Estimated by a model fitted to DFT

When orthorhombic BaGeO<sub>3</sub>(001)/orthorhombic PdF<sub>4</sub>(010) is calculated with ML-estimated r²SCAN+rVV10, the W<sub>sep</sub> is 1.4 J m⁻².